Q: What does ML-DFT (r2SCAN) give for Zn2OS [#59]?
A: The universal anisotropy index is 0.8.

Q: What does ML-r²SCAN+rVV10 give for non-crystalline Se0.6Sb0.25Ta0.08Ge0.07 (remark: a learned potential made the glass)?
A: The mean bond length is 2.56 Å.

Task: estimate the ML-hybrid DFT (HSE06) result for CsLiBeCl4 [#5].
Answer: estimated least direct gap 7.0 eV

Q: What does ML-r²SCAN+SOC give for K6CaF8 [R-3]?
A: The conduction spin splitting coefficient α is 0.000 eV Å.